Estimates from a network trained on simulations for materials that may not exist (not calculations):

ML-r2SCAN meta-GGA predicts that orthorhombic KZnAs(001) surface [Pnma, #62] has a surface energy of 0.34 J/m².
an ML model of the study of a defect (r2SCAN+rVV10, against HSE06's band edges) predicts that Ni on Te's site in MgTe [P63/mmc] (remark: further charges may be stable) has a defect's formation energy in mid-gap, under the growth that favours it of 2.29 eV.
ML-r2SCAN+rVV10 gives the orthorhombic LaAsTe(100)/As2O3(100) (C2/m) interface (remark: this method failed a lab check) a work of separation of 0.52 J/m².
ML-r2SCAN+rVV10 predicts that 1L-TiS3 supported on Bi(01-12) has a unrelaxed work of separation of 0.38 J/m².
ML-r2SCAN+rVV10 predicts that orthorhombic Sr2ZnSb2 [Cmc21, #36] has an energy of formation of -0.99 eV per atom.
ML-r2SCAN with HSE06's shift predicts that amorphous Ge7As4Se89 (remark: a learned potential made the glass; this method failed a lab check) has an estimated Tauc gap of 1.56 eV.
ML-HSE06 hybrid DFT predicts that rhombohedral Ba3TeS2 [R-3m, #166] has an estimated band gap of 2.40 eV.
ML-r2SCAN meta-GGA predicts that triclinic V3MoB4(011) surface [P-1, #2] has a work function of 4.10 eV.
ML-r2SCAN meta-GGA predicts that tetragonal AuY2Ag3 [P4/mmm, #123] has a plasma frequency of 4.84 eV.
ML-r2SCAN+rVV10 gives the CsCl-type PrCd(100)/rock-salt TbTe(100) interface (remark: this method failed a lab check) a work of separation of 1.35 J/m².
ML-r2SCAN+rVV10 gives the tetragonal CsN3(112)/bcc W(110) interface, coincidence cell 4 (remark: this method failed a lab check) a work of separation of 1.34 J/m².
ML-r2SCAN meta-GGA gives a-SiO2/(Y,Zr)Ox/a-HfO2 (Y:Zr = 50:50 in the interlayer) (remark: a learned potential made the glass; this method failed a lab check; the HfO2 is largely crystalline) a threshold shift of -0.230 V.
ML-r2SCAN meta-GGA predicts that CdPa2NpO8 [I-4m2] has an energy of formation of -3.45 eV per atom.
ML-HSE06+SOC gives the AlAs0.1875Sb0.8125/Zn0.625Mg0.375Se0.1875Te0.8125 heterojunction (substrate: InAs0.75Sb0.25(001)) (remark: this method failed a lab check) a hole barrier from the first layer into the second of 0.68 eV.
ML-r2SCAN+rVV10 predicts that K4NiTe2Se [P2/m] has a shear modulus of 10.0 GPa.
ML-r2SCAN+rVV10 gives CuAu(101) on NbN(001) (rock salt structure) (remark: this method failed a lab check) a work of separation of 2.00 J/m².